Estimated by a model fitted to DFT

YZn(110) grown on TiAlN₂(110) [rock salt (100)] by ML-predicted r2SCAN+rVV10 -> work of separation per unit area 1.59 J/m2